Estimated by a model fitted to DFT

Within ML-estimated HSE06, a Zr_{Ga}-C_{i} pair in GaP is found to have a pairing energy (isolated defects minus complex) for (Zr_{Ga}-C_{i})[-] from Zr_{Ga}[+] + C_{i}[2-] of 1.73 eV.